# Predictions of a model fitted to DFT for known or invented materials (not calculations)

Si covered by Zr<sub>0.7</sub>Hf<sub>0.3</sub>O<sub>2</sub> by ML-r2SCAN with hybrid band edges (remark: a learned potential made the glass; this method failed a lab check) => electron tunneling barrier 1.17 eV
GaN covered by Sc<sub>0.8</sub>Y<sub>0.2</sub>O<sub>1.5</sub> by ML-r2SCAN with hybrid band edges (remark: a learned potential made the glass; this method failed a lab check) => electron tunneling barrier 1.63 eV
amorphous Hf0.8Al0.2O1.9 on monolayer WS2 by ML-r2SCAN with hybrid band edges (remark: a learned potential made the glass; this method failed a lab check) => electron tunneling barrier 1.94 eV
4H-SiC covered by ScInO<sub>3</sub> by ML-r2SCAN with hybrid band edges (remark: a learned potential made the glass; this method failed a lab check) => electron tunneling barrier -1.21 eV
InP covered by Sc<sub>2</sub>Si<sub>2</sub>O<sub>7</sub> by ML-r2SCAN with hybrid band edges (remark: a learned potential made the glass; this method failed a lab check) => electron tunneling barrier 3.44 eV
amorphous Zn0.9Ta0.1O0.7N0.3 on Ge by ML-r2SCAN with hybrid band edges (remark: a learned potential made the glass; this method failed a lab check) => electron tunneling barrier 0.31 eV
4H-SiC covered by CaO by ML-r2SCAN with hybrid band edges (remark: a learned potential made the glass; this method failed a lab check) => electron tunneling barrier -0.60 eV
amorphous Si0.7Ga0.3O1.35N0.34 on GaN by ML-r2SCAN with hybrid band edges (remark: a learned potential made the glass; this method failed a lab check) => electron tunneling barrier 2.52 eV
Ge covered by BO<sub>0.91</sub>N<sub>0.39</sub> by ML-r2SCAN with hybrid band edges (remark: a learned potential made the glass; this method failed a lab check) => electron tunneling barrier 4.48 eV
Si covered by Nb<sub>0.9</sub>La<sub>0.1</sub>O<sub>2.4</sub> by ML-r2SCAN with hybrid band edges (remark: a learned potential made the glass; this method failed a lab check) => electron tunneling barrier 0.29 eV
Si covered by La<sub>0.7</sub>Er<sub>0.3</sub>O<sub>1.5</sub> by ML-r2SCAN with hybrid band edges (remark: a learned potential made the glass; this method failed a lab check; 4f levels left out) => electron tunneling barrier 1.73 eV
Ge<sub>7</sub>Sn covered by P<sub>2</sub>O<sub>3</sub> by ML-r2SCAN with hybrid band edges (remark: a learned potential made the glass; this method failed a lab check) => electron tunneling barrier 4.68 eV
GaN covered by Sc<sub>0.8</sub>Hf<sub>0.2</sub>O<sub>0.97</sub>N<sub>0.42</sub> by ML-r2SCAN with hybrid band edges (remark: a learned potential made the glass; this method failed a lab check) => electron tunneling barrier 1.08 eV
4H-SiC covered by V<sub>0.7</sub>Ti<sub>0.3</sub>O<sub>2.35</sub> by ML-r2SCAN with hybrid band edges (remark: a learned potential made the glass; this method failed a lab check) => electron tunneling barrier -0.22 eV
GaAs covered by HfO<sub>1.71</sub>N<sub>0.19</sub> by ML-r2SCAN with hybrid band edges (remark: a learned potential made the glass; this method failed a lab check) => electron tunneling barrier 1.85 eV
SiGe covered by Sc<sub>0.6</sub>Sr<sub>0.4</sub>O<sub>0.79</sub>N<sub>0.34</sub> by ML-r2SCAN with hybrid band edges (remark: a learned potential made the glass; this method failed a lab check) => electron tunneling barrier 1.39 eV